Properties predicted by machine learning for materials that may not exist (not calculations).

Formula; Symmetry; Theory; Imaginary part of the interband dielectric function at 1.5 eV
HfCu5Au6; Immm; ML-r2SCAN meta-GGA; 24
Zr2Si6Ga; P-3m1; ML-r2SCAN meta-GGA; 32
Ca6IrPt5; Immm; ML-r2SCAN meta-GGA; 31
Ti3Nb8V2Cu2Au2; P4mm; ML-r2SCAN meta-GGA; 35
CaY2MgZn4; R-3m; ML-r2SCAN meta-GGA; 14
LaPt2Y3; P6/mmm; ML-r2SCAN meta-GGA; 22
Zr3GaN; Pm-3m; ML-r2SCAN meta-GGA; 17
Ti2CdNi3SbPb; P63/mmc; ML-r2SCAN meta-GGA; 25